Predictions of a model fitted to DFT for possibly hypothetical materials (not calculations):

Pnma Ni₂Si(100)/F4̄3m GaP(110) contact; ML-r²SCAN+rVV10 with HSE06 band edges (remark: this method failed a lab check); electron injection barrier 1.33 eV
I4₁/amd Sn(110)/F4̄3m AlSb(100) contact, lattice match 2; ML-r²SCAN+rVV10 with HSE06 band edges (remark: this method failed a lab check); electron injection barrier 1.10 eV
P4/nmm CuMnAs(001)/Fm3̄m Li₃Sb(100) contact; ML-r²SCAN+rVV10 with HSE06 band edges (remark: this method failed a lab check); electron injection barrier 0.72 eV
P4₂/mnm TaO₂(110)/P2₁/c ZnAs₂(010) contact; ML-r²SCAN+rVV10 with HSE06 band edges (remark: this method failed a lab check); electron injection barrier 0.49 eV
Pbcn Mo2C(010) on I-42m Cu2HgGeS4(110); ML-r²SCAN+rVV10 with HSE06 band edges (remark: this method failed a lab check); electron injection barrier 0.38 eV
Pm-3m HoTl(110) on I4/mcm SrS2(112); ML-r²SCAN+rVV10 with HSE06 band edges (remark: this method failed a lab check; 4f levels left out); electron injection barrier 0.72 eV
Fm-3m Co2MnSi(111) on Cmcm InVO4(001); ML-r²SCAN+rVV10 with HSE06 band edges (remark: this method failed a lab check); electron injection barrier 1.10 eV
Pm3̄m SrTl(111)/P6₃mc AlN(0001)A contact; ML-r²SCAN+rVV10 with HSE06 band edges (remark: this method failed a lab check); electron injection barrier 2.81 eV
Fd3̄m Pd₁₃Te₃(100)/I4₁/amd BaCu₂O₂(100) contact; ML-r²SCAN+rVV10 with HSE06 band edges (remark: this method failed a lab check); electron injection barrier 1.45 eV
Pmmn CuTe(001)/P4/nmm NdOCl(001) contact; ML-r²SCAN+rVV10 with HSE06 band edges (remark: this method failed a lab check; 4f levels left out); electron injection barrier 2.78 eV
I4/mcm Ta₅Si₃(110)/P2₁/c Ca₃WO₆(101̄) contact; ML-r²SCAN+rVV10 with HSE06 band edges (remark: this method failed a lab check); electron injection barrier 0.48 eV
Pm-3m ScPt(110) on R-3 ZnPdF6(12-32); ML-r²SCAN+rVV10 with HSE06 band edges (remark: this method failed a lab check); electron injection barrier 0.64 eV